orthorhombic Li8Ti9C79 (1 3 1) in Cmmm, orthorhombic was studied in ML-DFT-r2SCAN, where its surface energy equals 1.42 J/m2.